Machine-learning estimates, not calculations

| compound | symmetry | system | theory | remark | result |
|---|---|---|---|---|---|
| HfO2 | Pca21 | single La atom replacing Hf next to the Na_i defect | estimated HSE06 | shallow levels aren't counted | ε(+2/+1) above the valence band maximum 0.47 eV |
| α-Al2O3 | - | interstitial Fe next to interstitial H | ML-predicted HSE06 | shallow levels aren't counted | transition level above valence band (0/-1) 6.12 eV |
| h-BN | - | nearest-neighbor pair of Na in place of one B atom and Cu replacing a B atom | ML-estimated HSE06 | shallow levels aren't counted | transition level above valence band (-2/-3) 3.7 eV |
| 3C-SiC | - | Mg_C substitutional defect and O occupying one C site side by side | surrogate HSE06 | - | binding energy (Fermi level at the conduction band's bottom) 2.24 eV |
| wurtzite ZnO | - | N_O-Ni_i complex | ML-predicted HSE06 | shallow levels aren't counted | transition level below conduction band (+1/0) 0.88 eV |
| rutile SnO2 | P42/mnm | P_Sn-Be_i complex | estimated HSE06 | shallow levels aren't counted | ε(+3/+1) referenced to the valence band edge 2.67 eV |
| HfZrO4 | Pc | Al_Zr-Co_i complex, an ordered alloy | surrogate HSE06 | - | association energy for Al_Zr(-1) + Co_i(+1) → Al_Zr–Co_i(0) 0.74 eV |
| zinc-blende InP | F-43m | Li_In substitutional defect adjacent to a single Li atom replacing In | estimated HSE06 | shallow levels aren't counted | transition level above valence band (-1/-2) 0.62 eV |
| wurtzite GaN | - | substitutional Re on the Ga sublattice beside a Fe atom occupying a Ga site | ML-HSE06 | shallow levels aren't counted | CBM-referenced depth of ε(0/-1) 0.29 eV |
| beta-Ga2O3 | - | C_O-Fe_Ga complex | ML-predicted HSE06 | - | binding energy (positive if they attract) (C_O(-1) + Fe_Ga(0) → C_O–Fe_Ga(-1)) 0.12 eV |
| sphalerite-type CdTe | - | Si-on-Cd substitution in the first coordination shell of one Zn atom in place of a host Cd atom | ML-HSE06 | - | binding energy of the pair in charge state 0 0.12 eV |
| zinc-blende SiGe | - | complex of substitutional Sn on the Ge site and substitutional Pd on the Si site at nearest-neighbour separation, an ordered alloy | ML-predicted HSE06 | shallow levels aren't counted | transition level below conduction band (0/-1) 0.54 eV |
| quartz (SiO2) | P3221 | nearest-neighbor pair of an extra, interstitial K atom and an O_Si substitution | ML-HSE06 | shallow levels aren't counted | +1/0 charge-state transition energy above the VBM 3.35 eV |
| monoclinic ZrO2 | P21/c | complex of Ge at a Zr site and Si in place of one Zr atom | ML-HSE06 | shallow levels aren't counted | +2/+1 transition level relative to the CBM (downward) 4.86 eV |
| wurtzite AlN | P63mc | Fe atom occupying an Al site paired with S at a N site | ML-predicted HSE06 | - | binding energy of the neutral pair 3.1 eV |
| InGaZnO4 | P2/m | complex of Ta in place of one In atom and a Zr atom occupying a Ga site, an ordered alloy | ML-predicted HSE06 | - | complex binding energy for total charge +3 -0.33 eV |